Machine-learning estimates, not calculations

| formula | case | method | remark | energy of the +3/+1 transition above the valence band top [eV] |
|---|---|---|---|---|
| monoclinic HfO2 | interstitial Be next to interstitial K | ML-predicted HSE06 | shallow levels aren't counted | 4.07 |